Surrogate-model predictions

[ML-HSE06] 4H-SiC, Fe interstitial next to Nb occupying one C site: stabilization energy of the pair in Nb_C(0) + Fe_i(0) → Nb_C–Fe_i(0) = 0.88 eV